Task: estimate the ML-r²SCAN, quasi-harmonic to first order result for VCrGaGe in F-43m.
Answer: average linear CTE at 300 K (r2SCAN) 17 ×10⁻⁶ K⁻¹

Task: estimate the ML-r²SCAN, quasi-harmonic to first order result for tetragonal CrNi intermetallic in #123.
Answer: average linear CTE at 300 K (r2SCAN) 12 ×10⁻⁶ K⁻¹

Q: What does ML-DFT (r2SCAN) give for hexagonal O8RbS2U in #194?
A: The average linear thermal expansivity at T = 300 K is 17 ×10⁻⁶ K⁻¹.

Q: What does ML-DFT (r2SCAN) give for monoclinic mercury beryllium oxide (HgBe3O4) in #4?
A: The average linear thermal expansivity at T = 300 K is 7 ×10⁻⁶ K⁻¹.

Task: estimate the ML-r²SCAN, quasi-harmonic to first order result for monoclinic strontium calcium oxide (SrCa5O6) in #12.
Answer: average linear CTE at 300 K (r2SCAN) 12 ×10⁻⁶ K⁻¹

Task: estimate the ML-r²SCAN, quasi-harmonic to first order result for hexagonal BaCl2K8Nd6O36Sr2 in #174.
Answer: average linear CTE at 300 K (r2SCAN) 20 ×10⁻⁶ K⁻¹

Task: estimate the ML-r²SCAN, quasi-harmonic to first order result for tetragonal Ca4ClNa4O16RbV4 in #82.
Answer: average linear CTE at 300 K (r2SCAN) 18 ×10⁻⁶ K⁻¹

Task: estimate the ML-r²SCAN+rVV10, quasi-harmonic to first order result for orthorhombic sodium aluminum germanide (NaAl7Ge) in #36.
Answer: average linear CTE at 300 K (r2SCAN) 18 ×10⁻⁶ K⁻¹

Q: What does ML-r²SCAN, quasi-harmonic to first order give for rhombohedral cerium yttrium aluminum nitride (Ce16YAl3N20) in #166?
A: The average linear CTE at 300 K (r2SCAN) is 9 ×10⁻⁶ K⁻¹.

Q: What does ML-r²SCAN, quasi-harmonic to first order give for rhombohedral Sc21In7Co13Pt31 intermetallic in #166?
A: The average linear CTE at 300 K (r2SCAN) is 10 ×10⁻⁶ K⁻¹.

Q: What does ML-r²SCAN, quasi-harmonic to first order give for hexagonal cadmium telluride in #186?
A: The average linear CTE at 300 K (r2SCAN) is 5 ×10⁻⁶ K⁻¹.

Task: estimate the ML-DFT (r2SCAN) result for hexagonal silicon nitride in #176.
Answer: average linear thermal expansivity at T = 300 K 1 ×10⁻⁶ K⁻¹